Compound, Space group, Case, Method, Formation energy [eV]
Ba2ZrV2Zn4In, "P-31m, trigonal", "v_V^{0} center, V-rich limit", ML-DFT (r2SCAN), 1.15
La3Al2Se7, "P3, trigonal", "V_Se^{0} center, Se-rich limit", ML-DFT (r2SCAN), 3.13
Hf5Ge4, P41212, "neutral Hf vacancy, Hf-rich", ML-DFT (r2SCAN), 2.36
Y2PdGa, "Pmma, orthorhombic", "V_Ga^{0} center, Ga-rich limit", ML-DFT (r2SCAN), 1.76
MgScZr2N4, "Imma, orthorhombic", "V_Mg^{0} center, Mg-rich limit", ML-DFT (r2SCAN), 2.44
Pd7S2, "P21/c, monoclinic", "V_S^{0} center, S-rich limit", ML-DFT (r2SCAN), 2.06
MgCdZnO3, "Cm, monoclinic", "V_Zn^{0} center, Zn-rich limit", ML-DFT (r2SCAN), 6.51
CuTiTaS4, Imma, "neutral S vacancy, S-rich", ML-DFT (r2SCAN), 3.06
Sr2CaPd3O6, "Fmmm, orthorhombic", "V_Sr^{0} center, Sr-rich limit", ML-DFT (r2SCAN), 6.84
VWNiPt3, "Pmm2, orthorhombic", "v_Ni^{0} center, Ni-rich limit", ML-DFT (r2SCAN), 1.83
Mg2InCoN2, "P42/mnm, tetragonal", "V_N^{0} center, N-rich limit", ML-DFT (r2SCAN), 1.58
BaMg2Zr2O7, "Cmcm, orthorhombic", "V_Mg^{0} center, Mg-rich limit", ML-DFT (r2SCAN), 8.56
ReGe3N4, "P4/mmm, tetragonal", "V_N^{0} center, N-rich limit", ML-DFT (r2SCAN), 0.22
Sc2RuRh3Si4, "P-4m2, tetragonal", "V_Sc^{0} center, Sc-rich limit", ML-DFT (r2SCAN), 4.01
Dy2MgTiO6, "P21/c, monoclinic", "V_O^{0} center, O-rich limit", ML-DFT (r2SCAN), 6.76
LiAg2VO4, "Pmn21, orthorhombic", "v_Ag^{0} center, Ag-rich limit", ML-DFT (r2SCAN), 0.81
AgSi2AlSe4, I-42m, "neutral Se vacancy, Se-rich", ML-DFT (r2SCAN), 2.29
PdW, "Amm2, orthorhombic", "V_Pd^{0} center, Pd-rich limit", ML-DFT (r2SCAN), 2.16
Ca2NiCoN2, "Pmmm, orthorhombic", "V_Ca^{0} center, Ca-rich limit", ML-DFT (r2SCAN), 4.04
Sr4Am6Co5O20, "P-62m, hexagonal", "V_O^{0} center, O-rich limit", ML-r2SCAN+U, 3.22
In3AlSb4, P-43m, "neutral Sb vacancy, Sb-rich", ML-r2SCAN+rVV10, 2.98
Ba2PdTi6O16, "R-3, rhombohedral", "V_O^{0} center, O-rich limit", ML-DFT (r2SCAN), 2.10
LiRaYS3, "P-1, triclinic", "V_Li^{0} center, Li-rich limit", ML-hybrid DFT (HSE06), 3.51
WFeP, "P21/m, monoclinic", "V_P^{0} center, P-rich limit", ML-DFT (r2SCAN), 2.85
NiGe53, "P31m, trigonal", "V_Ge^{0} center, Ge-rich limit", ML-DFT (r2SCAN), 1.79
NiB4O7, "F-43m, cubic", "V_O^{0} center, O-rich limit", ML-r2SCAN+U, 6.07
Na2ZrSe2S, "C2/m, monoclinic", "V_Zr^{0} center, Zr-rich limit", ML-r2SCAN+rVV10, 7.89
Y2Zr8ZnB5Ir4, Cm, "neutral Ir vacancy, Ir-rich", ML-DFT (r2SCAN), 2.98
Y7TaCo21Ni12, "Pm-3m, cubic", "V_Y^{0} center, Y-rich limit", ML-DFT (r2SCAN), 2.43
Cr2SiO5, Fddd, "neutral O vacancy, O-rich", ML-r2SCAN+U, 5.52
Ac2Si2Ge7Te7S28, "Cmc21, orthorhombic", "V_Ge^{0} center, Ge-rich limit", ML-r2SCAN+rVV10, 1.37
Li2GaBO4, I-4, "neutral Ga vacancy, Ga-rich", ML-DFT (r2SCAN), 9.59